Rough figures, taken from calculations and perturbed at random

Formula	Space group	Case	Method	Remark	Result
LiTaO3	R3c	Ti migration by the interstitial mechanism, rhombohedral, charge +4	approximate DFT (r2SCAN)	-	migration barrier (in all three dimensions) 3.33 eV
polar orthorhombic hafnia	No. 29	As_i diffusion, q=-1	approximate DFT (r2SCAN)	-	migration barrier (along [1 0 0]) 0.3 eV
monoclinic zirconium dioxide	No. 14	interstitial vanadium diffusion, q=+2, unpaired electrons: 3	approximate hybrid DFT (HSE06)	-	migration barrier (along [1 0 1]) 2.37 eV
CaF2	Fm-3m	Hf migration by the interstitial mechanism, fluorite-type, charge +4	approximate DFT (r2SCAN)	3 of the search's elastic bands or relaxations gave no result, which could hide a lower path; In r2SCAN a form with the displaced host atom further from the guest, or the host further rearranged, lies up to 0.7 eV below the lowest compact form; The r2SCAN search in 324 sites also met a path whose top is at only about 2.3 eV	migration barrier (in all three dimensions) 2.51 eV
wurtzite beryllia	No. 186	Ni_i diffusion, q=0	approximate DFT (r2SCAN)	-	migration barrier (within the (0 0 1) plane) 0.85 eV
zircon-type hafnium orthosilicate	No. 141	Cl_i diffusion, q=-1	approximate DFT (r2SCAN)	In r2SCAN a form with the displaced host atom further from the guest, or the host further rearranged, lies up to 0.6 eV below the lowest compact form	migration barrier (along [0 0 1]) 0.8 eV
bixbyite scandia	No. 206	Mo_i diffusion, q=+2, unpaired electrons: 2	approximate DFT (r2SCAN)	-	migration barrier (in all three dimensions) 2.32 eV
SiC	P63mc	P migration by the vacancy mechanism, 4H, on Si's site, paired with a vacancy of Si, charge -2, unpaired electrons: 1	approximate hybrid DFT (HSE06)	-	migration barrier (within the (0 0 1) plane) 4.19 eV
θ-aluminum oxide	No. 12	Ge_i diffusion, q=0	approximate DFT (r2SCAN)	-	migration barrier (along [0 1 0]) 0.15 eV
diamond-cubic carbon	No. 227	F_i diffusion, q=-1	approximate DFT (r2SCAN)	r2SCAN's barrier changed by -0.70 eV from the smaller supercell to the larger, so it may not be converged in the cell's size; At the highest saddle the closed shell isn't the lowest electronic state	migration barrier (in all three dimensions) 0.31 eV
BN	F-43m	C migration by the interstitial mechanism, zinc-blende, charge 0	approximate DFT (r2SCAN)	-	migration barrier (in all three dimensions) 2.07 eV
rock salt tantalum monocarbide	No. 225	vacancy-assisted diffusion of substitutional Pt on Ta sites	approximate DFT (r2SCAN)	The search reached its limit of time before it had tried every likely hop, so a lower path is likelier than usual; The lowest form has the vacancy as far from the guest as the definition allows, so they may repel, and be kept together only by the definition	migration barrier (in all three dimensions) 4.33 eV
MoS2	P63/mmc	C migration by the interstitial mechanism, bulk 2H, charge 0	approximate hybrid DFT (HSE06)	-	migration barrier (within the (0 0 1) plane) 1.9 eV
β-silicon nitride	No. 176	C_i diffusion, q=-2	approximate DFT (r2SCAN)	-	migration barrier (along [0 0 1]) 1.63 eV
GeO2	P42/mnm	Hf migration by the interstitial mechanism, rutile, charge +2	approximate hybrid DFT (HSE06)	At the lowest form or the saddle a carrier is only weakly bound, and spreads over much of the supercell	migration barrier (within the (0 0 1) plane) 3.35 eV
wurtzite aluminum nitride	No. 186	vacancy-assisted diffusion of substitutional Hf on Al sites, q=-2	approximate DFT (r2SCAN)	-	migration barrier (in all three dimensions) 2.88 eV
Y2O3	Ia-3	Ca migration by the vacancy mechanism, bixbyite, on Y's site, paired with a vacancy of Y, charge -4	approximate DFT (r2SCAN)	The guest and the vacancy have formal charges of one sign, so they may repel, and be kept together only by the definition	migration barrier (in all three dimensions) 2.52 eV
zinc blende cadmium telluride	No. 216	Be_i diffusion, q=+2	approximate DFT (r2SCAN)	-	migration barrier (in all three dimensions) 0.94 eV
bcc tantalum metal	No. 229	vacancy-assisted diffusion of substitutional Si on Ta sites	approximate DFT (r2SCAN)	-	migration barrier (in all three dimensions) 1.14 eV
GaSb	F-43m	P migration by the interstitial mechanism, zinc-blende, charge +1	approximate DFT (r2SCAN)	-	migration barrier (in all three dimensions) 0.81 eV
NiSi	Pnma	Nb migration by the vacancy mechanism, orthorhombic, on Ni's site, paired with a vacancy of Ni	approximate DFT (r2SCAN)	-	migration barrier (along [0 1 0]) 2.55 eV
rutile titania	No. 136	vacancy-assisted diffusion of substitutional Mg on Ti sites, q=-6	approximate DFT (r2SCAN)	1 of the search's elastic bands or relaxations gave no result, which could hide a lower path; The guest and the vacancy have formal charges of one sign, so they may repel, and be kept together only by the definition	migration barrier (in all three dimensions) 1.69 eV
fcc iridium	No. 225	vacancy-assisted diffusion of substitutional Ag on Ir sites	approximate DFT (r2SCAN)	-	migration barrier (in all three dimensions) 2.34 eV
zinc blende indium(III) phosphide	No. 216	C_i diffusion, q=+2	approximate hybrid DFT (HSE06)	-	migration barrier (in all three dimensions) 1.55 eV
β-gallium(III) oxide	No. 12	Au_i diffusion, q=+1	approximate hybrid DFT (HSE06)	-	migration barrier (along [0 1 0]) 0.28 eV
ordered crystalline IGZO	No. 10	interstitial vanadium diffusion, q=+2, unpaired electrons: 3	approximate hybrid DFT (HSE06)	In r2SCAN a form with the displaced host atom further from the guest, or the host further rearranged, lies up to 0.3 eV below the lowest compact form; At the lowest form or the saddle a carrier is only weakly bound, and spreads over much of the supercell	migration barrier (along [0 1 0]) 1.21 eV
In2O3	Ia-3	Cu migration by the interstitial mechanism, bixbyite, charge +2, unpaired electrons: 1	approximate DFT (r2SCAN)	-	migration barrier (in all three dimensions) 0.06 eV
cuprite copper(I) oxide	No. 224	Co_i diffusion, q=+1, unpaired electrons: 2	approximate hybrid DFT (HSE06)	The search reached its limit of time before it had tried every likely hop, so a lower path is likelier than usual	migration barrier (in all three dimensions) 1.59 eV
zinc blende boron arsenide	No. 216	Al_i diffusion, q=+3	approximate DFT (r2SCAN)	-	migration barrier (in all three dimensions) 2.16 eV
diamond-cubic germanium	No. 227	Ag_i diffusion, q=+1	approximate hybrid DFT (HSE06)	-	migration barrier (in all three dimensions) 0.53 eV
zinc blende ZnTe	No. 216	Al_i diffusion, q=+3	approximate DFT (r2SCAN)	In r2SCAN a form with the displaced host atom further from the guest, or the host further rearranged, lies up to 0.5 eV below the lowest compact form	migration barrier (in all three dimensions) 0.92 eV
bcc niobium metal	No. 229	vacancy-assisted diffusion of substitutional Zn on Nb sites	approximate DFT (r2SCAN)	-	migration barrier (in all three dimensions) 1.06 eV